Learned estimates of DFT results for known or invented materials.

Task: estimate the ML-DFT-r2SCAN result for BaSr$_2$Sc$_3$P$_3$F$_6$ [P3m1, trigonal].
Answer: static dielectric constant 21.7

Task: estimate the ML-DFT-HSE06 result for Sc$_{17}$RuMo$_3$O$_{36}$ [P1, triclinic].
Answer: static dielectric constant 24.6

Q: What does ML-r2SCAN and r2SCAN+rVV10 give for CsHoZnSe$_3$ [Cmcm, orthorhombic]?
A: The static dielectric constant is 10.5.

Task: estimate the ML-r2SCAN and r2SCAN+rVV10 result for ZnGa$_4$Sb$_4$Se [R3m, rhombohedral].
Answer: static dielectric constant 15.0

Task: estimate the ML-r2SCAN and r2SCAN+rVV10 result for C$_{16}$H$_{19}$BrO$_3$ [P-1, triclinic].
Answer: static dielectric constant 3.75

Q: What does ML-HSE06+D3 give for CdGaPS [R3m]?
A: The static dielectric constant is 9.9.

Q: What does ML-r2SCAN and r2SCAN+rVV10 give for S3SrTe [Pnma]?
A: The static dielectric constant is 15.1.

Task: estimate the ML-DFT-r2SCAN result for Mo$_3$NO$_7$F$_9$ [Pmmm, orthorhombic].
Answer: static dielectric constant 5.19